Estimates, from a fitted model

For each compound: ML-estimated refractive index; ML-estimated Debye temperature Θ_D [kelvin]; ML-estimated formation enthalpy per atom [eV/atom]
PH<sub>8</sub>CSBr<sub>3</sub>O<sub>4</sub> = 1.66, 200, -0.84
PF<sub>3</sub> (P2<sub>1</sub>3) = 1.32, 160, -2.42
ReF4AsO4 (I41/a) = 1.65, 220, -1.82
LiAl(SO<sub>4</sub>)<sub>2</sub> = 1.57, 520, -2.14
Mg0.96Ca0.04Br2 = 1.81, 200, -1.85
OH<sub>4</sub>CsBr<sub>3</sub> = 1.63, 140, -1.10
SrCu(CO<sub>3</sub>)<sub>2</sub> = 1.72, 400, -1.90
Ni<sub>2</sub>PtO<sub>4</sub> = 2.36, 420, -1.04
NaCu<sub>3</sub>P<sub>3</sub>O<sub>8</sub>F<sub>6</sub> = 1.56, 390, -2.26
Ho<sub>0.51</sub>Sm<sub>0.49</sub>VO<sub>4</sub> = 2.02, 410, -3.16
K3ScGe2O7 (P63/mmc) = 1.69, 430, -2.47
Sr<sub>3</sub>MgSb<sub>2</sub>O<sub>9</sub> = 1.87, 470, -2.66
Ga<sub>2</sub>Ni<sub>3</sub>O<sub>6</sub> = 2.07, 540, -1.73
Zn<sub>2</sub>CCl<sub>2</sub>O<sub>3</sub> = 1.62, 260, -1.55
CdP<sub>2</sub>C<sub>2</sub> = 2.24, 200, 0.50
K<sub>2</sub>TiO<sub>3</sub> = 1.75, 370, -2.69
Dy2MgWO7 = 2.09, 440, -3.23
SbCdSe<sub>2</sub>Cl = 3.05, 180, -0.63
Cu<sub>0.87</sub>Ag<sub>0.13</sub>I = 2.31, 160, -0.35
Li<sub>3</sub>FeAsS<sub>5</sub> = 2.35, 300, -0.89
K<sub>2</sub>MnSO<sub>5</sub> = 1.56, 340, -2.06
RbAgW3C2O11 = 2.10, 270, -1.75
Ir2O6Pb (R-3m) = 1.50, 300, -0.89
RhBr<sub>3</sub> = 2.62, 160, -0.59